| Compound | Symmetry | Method | R2SCAN gap without the coupling [eV] |
|---|---|---|---|
| orthorhombic Fr₂Hg(CO₃)₂ | Pmmm, #47 | ML-r²SCAN | 1.9 |
| BaScAgTe3 | P21/m | ML-r²SCAN | 0.6 |